Surrogate-model predictions

Compound	Method	Remark	Work of separation [J m⁻²]
Pm-3m BaMoO3(100) on P4/nmm ThOS(001)	ML-predicted r2SCAN+rVV10	this method failed a lab check: work of separation	1.6
ScAs (100)/CaHCl (001)	ML-predicted r2SCAN+rVV10	this method failed a lab check: work of separation	0.73
ScSe (100)/MgPd (111)	ML-predicted r2SCAN+rVV10	-	1.86
NbSi2 (10-10)/hexagonal C (0001)	ML-predicted r2SCAN+rVV10	-	0.76
WC (11-20)/SnSe (100) [Pnma]	ML-predicted r2SCAN+rVV10	this method failed a lab check: work of separation	1.59
Sc5Ge3 (0001)/Pt2Si (101)	ML-predicted r2SCAN+rVV10	-	3.27
Cc Cu2SiS3(010) on Fd-3m C(110)	ML-predicted r2SCAN+rVV10	-	1.57
MoSi2 (110) (molybdenum disilicide structure) with a Co (0001) overlayer	ML-predicted r2SCAN+rVV10	this method has passed no lab check, and failed one on pairs that react	4.08
hexagonal YSi2 (10-10)/Cu2CdSiS4 (010)	ML-predicted r2SCAN+rVV10	this method failed a lab check: work of separation	0.71
Pd20Te7 (11-20)/ZrTe (11-20)	ML-predicted r2SCAN+rVV10	-	2.12
Pm-3m ScAl3(110) on P21/m NbSe3(001)	ML-predicted r2SCAN+rVV10	-	1.67
Ca2Ge (011)/Ba2HfS4 (001)	ML-predicted r2SCAN+rVV10	-	0.85
Na (111)/cubic HfO2 (111)	ML-predicted r2SCAN+rVV10	this method failed a lab check: work of separation	0.62
R-3m PdCoO2(0001) on Fm-3m KCl(110)	ML-predicted r2SCAN+rVV10	this method failed a lab check: work of separation	0.89
P6/mmm AlB2(0001) on Pa-3 PdSb2(111)	ML-predicted r2SCAN+rVV10	-	2.81
PtSi (100)/NiAl (111)	ML-predicted r2SCAN+rVV10	-	3.9
Bi (01-12)/TaP (001)	ML-predicted r2SCAN+rVV10	-	2.87
ZnTiO3 (0001)/YAlO3 (110)	ML-predicted r2SCAN+rVV10	-	1.78
Co2FeAl (111)/VNi3 (001)	ML-predicted r2SCAN+rVV10	-	5.33
P42/mnm MoO2(101) on P3121 GeO2(10-10)	ML-predicted r2SCAN+rVV10	this method failed a lab check: work of separation	3.27
PbO (001) (litharge structure) with a Sc (0001) overlayer	ML-predicted r2SCAN+rVV10	this method failed a lab check: a work of adhesion's change between two substrates	0.85
Pnnm NiSb2(010) on Pmc21 ScAlN2(100) [wurtzite (11-20)]	ML-predicted r2SCAN+rVV10	this method failed a lab check: work of separation	0.89
Fm-3m Ar(111) on P42/m PdS(101)	ML-predicted r2SCAN+rVV10	-	0.15
TaNi3 (001)/MoC (10-10)	ML-predicted r2SCAN+rVV10	-	5